AgNiZn₂Ca₂ in R3̄m by ML-r2SCAN -> shear elastic modulus 25 GPa
BiCaSr₂Sb₃N₆ in P1 by ML-r2SCAN -> shear elastic modulus 20 GPa
O₇InNi₂ in I4/mmm by ML-r2SCAN -> shear elastic modulus 49 GPa
Cu₆C₅N in P3m1 by ML-r²SCAN+rVV10 -> shear elastic modulus 70 GPa
CoMg₂₃Cd₈Te₃₂ in P4mm by ML-r²SCAN+rVV10 -> shear elastic modulus 13 GPa
AlTlAs₂S₅ in P1 by ML-r2SCAN -> shear elastic modulus 9 GPa
LaIn3 in R-3m by ML-r2SCAN -> shear elastic modulus 28 GPa
Sr2La2FeZr3SiN7 in P21/m by ML-r2SCAN -> shear elastic modulus 76 GPa
Mn₅Co₃ in Cmmm by ML-r2SCAN -> shear elastic modulus 95 GPa
LaHSe in P1 by ML-r²SCAN+rVV10 -> shear elastic modulus 46 GPa
Sn₆Nb₃Zr₂Cs₃O₂₅ in P1 by ML-r2SCAN -> shear elastic modulus 37 GPa
IrRuMn₆ in P4/m by ML-r2SCAN -> shear elastic modulus 78 GPa
SrMgCrP₂O₈ in P1̄ by ML-r2SCAN -> shear elastic modulus 43 GPa
MgBe16ZnP12 in P1 by ML-r2SCAN -> shear elastic modulus 69 GPa
AlRhPd₂ in Fm3̄m by ML-r2SCAN -> shear elastic modulus 51 GPa
BaSc2ZrS6 in C2/m by ML-r2SCAN -> shear elastic modulus 23 GPa